Machine-learning estimates for real and hypothetical materials (not simulated directly).

When Hg2Ag2GeSe2S3 (C2) is calculated with ML-r²SCAN, the estimated band-gap energy is 0.38 eV. We ran ML-HSE on CdCu2Cs2Br6 (P-1) and found that its estimated band-gap energy is 2.73 eV.